Machine-learning estimates, not calculations

Vanadium interstitial migration in rhombohedral TaLiO3 (space group R3c, no. 161) (+2 charge state) was studied in surrogate r2SCAN, where its migration barrier equals 2.14 eV.
Cl on O's site next to Si on O's site in cubic Y2O3 (space group Ia-3) was studied in ML-HSE06, where its complex binding energy, Cl_O(+1) + Si_O(+6) → Cl_O–Si_O(+7) equals -0.96 eV.